# A fitted model's guesses (not first-principles results)

The V(Ga) defect in monoclinic Ba2GaSiN (P2_1/m) (under the most favorable growth conditions for the defect) was studied in ML-r2SCAN+rVV10 with HSE06 band edges (remark: further charges may be stable), where its midgap formation energy equals 0.9 eV.
triclinic CrTiF6 (P-1) was studied in ML-r2SCAN+U and HSE06, where its total (electronic + ionic) dielectric constant equals 6.0.
Within ML-r²SCAN, the (100) facet of monoclinic Ba2Zn2As2O (C2/m) (from the bulk band edges) is found to have an ionization potential (IP) of 3.3 eV.
Within ML-HSE, the (101) facet of orthorhombic VO(SeO4) (Pnma) (from the bulk band edges) is found to have an ionization potential (IP) of 8.7 eV.
Within an ML model of the study of adsorption in HSE06 (starting from r2SCAN's structures), the (110) facet of cubic Ta2MnIr (Fm-3m) is found to have an E_ads of CO (HSE06) of -2.3 eV.
the Mg0.25Cd0.75S/AlSb0.625As0.375 heterojunction (substrate: InAs(001)) was studied in ML-HSE06 with spin–orbit coupling (remark: this method failed a lab check), where its valence-band offset (first layer minus the second layer) equals -1.6 eV.
The (001) facet of tetragonal CdMnSiO4 (P4_122) was studied in ML-r2SCAN+U+rVV10, where its ionization potential (IP) equals 4.8 eV.
Within ML-r²SCAN, amorphous Ta55Ti25Y20 oxide (remark: a learned potential made the glass) is found to have a dielectric constant κ (static) of 21.